Estimated by a model fitted to DFT

4H-SiC (P63mc), Sb on Si's site next to a vacancy of C by ML-estimated HSE06 => E<sub>bind</sub> for Fermi energy at the conduction band edge (positive means attraction) 3.02 eV